A fitted model's guesses for possibly hypothetical materials.

With ML-HSE, we obtain for the (010) surface of Rb2NaAsS4 (space group P-1) (from the bulk band edges) an IP of 5.04 eV.
Calculations on the (01$\bar{1}$2) surface of rhombohedral PdZrF$_6$ (space group R$\bar{3}$m, #166) (from the bulk band edges) with ML-HSE yield an IP of 9.41 eV.
With ML-r²SCAN, we obtain for the (100) surface of C7H16ClNO4 (space group P21) (from the bulk band edges) an IP of 6.33 eV.
With ML-r²SCAN, we obtain for the (210) surface of orthorhombic AgCaBr$_3$ (space group Pnma, #62) (from the bulk band edges) an IP of 6.60 eV.
Calculations on the (110) surface of orthorhombic CaGeS$_2$ (space group Pmn2$_1$, #31) (from the bulk band edges) with ML-HSE yield an IP of 4.72 eV.
Calculations on the (013) surface of monoclinic CuBaSi$_2$P$_3$ (space group P2$_1$/m, #11) (from the bulk band edges) with ML-HSE yield an IP of 4.42 eV.
Calculations on the (111) surface of monoclinic ZrYO$_4$ (space group P2$_1$/c, #14) (from the bulk band edges) with ML-HSE yield an IP of 7.13 eV.
Calculations on the (101) surface of triclinic WMgO$_4$ (space group P$\bar{1}$, #2) (from the bulk band edges) with ML-HSE yield an IP of 8.47 eV.
With ML-r²SCAN, we obtain for the (11$\bar{2}$0) surface of rhombohedral NiZnF$_6$ (space group R$\bar{3}$, #148) (from the bulk band edges) an IP of 10.36 eV.
With ML-r²SCAN, we obtain for the (001) surface of monoclinic Ni$_2$(HPO$_3$)$_3$·H$_2$O (space group C2/c, #15) (from the bulk band edges) an IP of 7.63 eV.
Calculations on the (010) surface of triclinic Gd$_3$La$_3$S$_4$N$_2$O$_2$ (space group P1, #1) (from the bulk band edges) with ML-r²SCAN yield an IP of 4.54 eV.
Calculations on the (100) surface of Ag2AlBO4 (space group I-4) (from the bulk band edges) with ML-r²SCAN yield an IP of 5.92 eV.
Calculations on the (001) surface of monoclinic InLaBa$_2$Se$_4$ (space group P2/m, #10) (from the bulk band edges) with ML-HSE yield an IP of 2.54 eV.
Calculations on the (001) surface of orthorhombic InLaOSe$_2$ (space group Pca2$_1$, #29) (from the bulk band edges) with ML-r²SCAN yield an IP of 6.40 eV.
With ML-HSE, we obtain for the (0001) surface of Rb3K5Br8 (space group R-3m) (from the bulk band edges) an IP of 6.54 eV.
With ML-HSE, we obtain for the (101) surface of tetragonal RbSrSeF (space group P4/nmm, #129) (from the bulk band edges) an IP of 4.39 eV.
With ML-HSE, we obtain for the (110) surface of orthorhombic CdAl$_2$Ca$_2$SiSeO$_{10}$ (space group Fdd2, #43) (from the bulk band edges) an IP of 7.56 eV.
Calculations on the (0001) surface of rhombohedral PtMn$_2$Ra$_3$O$_9$ (space group R$\bar{3}$m, #166) (from the bulk band edges) with ML-HSE yield an IP of 4.81 eV.
With ML-HSE, we obtain for the (11$\bar{2}$0) surface of rhombohedral Bi$_4$Cd$_2$K$_9$Cs$_2$As (space group R$\bar{3}$m, #166) (from the bulk band edges) an IP of 2.38 eV.
With ML-HSE, we obtain for the (001) surface of monoclinic CsHCrO$_4$ (space group P2$_1$/c, #14) (from the bulk band edges) an IP of 7.80 eV.
With ML-r²SCAN, we obtain for the (110) surface of cubic WMgBa$_2$O$_6$ (space group Fm$\bar{3}$m, #225) (from the bulk band edges) an IP of 6.25 eV.
Calculations on the (101) surface of orthorhombic Co$_2$Sc$_4$O$_7$ (space group Cmce, #64) (from the bulk band edges) with ML-r2SCAN+U yield an IP of 3.85 eV.
With ML-r2SCAN+rVV10, we obtain for the (111) surface of PbGd2Se4 (space group P2/m) (from the bulk band edges) an IP of 5.22 eV.
Calculations on the (110) surface of orthorhombic ZrCuKS$_3$ (space group Cmcm, #63) (from the bulk band edges) with ML-r²SCAN yield an IP of 3.84 eV.